{"formula": "LaY3Nb12Ir3C9", "sg": "P1, #1", "case": "(001) surface plane", "xc": "ML-DFT-r2SCAN", "vacuum work function [eV]": 2.7}
{"formula": "PbF2 (111)/Ag (111) interface", "xc": "ML-r2SCAN+rVV10", "remark": "this method failed a lab check", "interface separation energy [J/m²]": 0.5}
{"formula": "amorphous ScNO3 on GaSb", "xc": "ML-r2SCAN with hybrid band edges", "remark": "a learned potential made the glass; this method failed a lab check", "conduction band discontinuity (barrier for electrons) [eV]": 1.8}
{"formula": "amorphous Al0.7Si0.3O1.65 on AlGaAs2", "xc": "ML-r2SCAN with hybrid band edges", "remark": "a learned potential made the glass; this method failed a lab check", "conduction band discontinuity (barrier for electrons) [eV]": 1.8}